Neural-network predictions (not first-principles results):

Calculations on a TiN(001)/CaMoO₄(112) stack with ML-r2SCAN+rVV10 with HSE06 band edges yield a φ_Bn of 0.34 eV.